Machine-learning estimates, not calculations

Ag (110) (Fm-3m) on top of FeSe2 (101) (Pnnm) was studied in surrogate r2SCAN+rVV10 (remark: this method failed a lab check: work of separation), where its work per unit area to separate the interface into two free surfaces equals 1.22 J/m^2.

Within surrogate r2SCAN+rVV10, Rh (111) (Fm-3m) on top of TbTe (100) (Fm-3m) is found to have a work per unit area to separate the interface into two free surfaces of 2.75 J/m^2.

Within surrogate r2SCAN+rVV10, In (001) (I4/mmm) on top of Fe2B (001) (I4/mcm) is found to have a work per unit area to separate the interface into two free surfaces of 2.47 J/m^2.

Ag (110) (Fm-3m) on top of Ni2Si (001) (Pnma) was studied in surrogate r2SCAN+rVV10, where its work per unit area to separate the interface into two free surfaces equals 2.61 J/m^2.

Within surrogate r2SCAN+rVV10, TaSb2 (10-1) (C2/m) on top of BeSe (100) (F-43m) (remark: this method failed a lab check: work of separation) is found to have a work per unit area to separate the interface into two free surfaces of 0.44 J/m^2.

Within surrogate r2SCAN+rVV10, NbAs2 (001) (C2/m) on top of ZnSiN2 (010) (Pna2_1) (remark: this method failed a lab check: work of separation) is found to have a work per unit area to separate the interface into two free surfaces of 1.98 J/m^2.

ZrSi2 (001) (Cmcm) on top of NdCd (110) (Pm-3m) was studied in surrogate r2SCAN+rVV10, where its work per unit area to separate the interface into two free surfaces equals 2.21 J/m^2.

Mg2Ge (111) (Fm-3m) on top of NaF (100) (Fm-3m) was studied in surrogate r2SCAN+rVV10, where its work per unit area to separate the interface into two free surfaces equals 0.52 J/m^2.

Within surrogate r2SCAN+rVV10, VB2 (10-12) (P6/mmm) on top of Ti2AlN (0001) (P6_3/mmc) is found to have a work per unit area to separate the interface into two free surfaces of 5.19 J/m^2.

Hf3Ge2 (111) (P4/mbm) on top of Ti2AlN (0001) (P6_3/mmc) was studied in surrogate r2SCAN+rVV10, where its work per unit area to separate the interface into two free surfaces equals 3.98 J/m^2.

Within surrogate r2SCAN+rVV10, TiC (100) (Fm-3m) on top of SiO2 (101) (I-42d) (remark: this method failed a lab check: work of separation) is found to have a work per unit area to separate the interface into two free surfaces of 1.52 J/m^2.

Within surrogate r2SCAN+rVV10, TiRu (100) (Pm-3m) on top of TaRu (110) (P4/mmm) is found to have a work per unit area to separate the interface into two free surfaces of 5.38 J/m^2.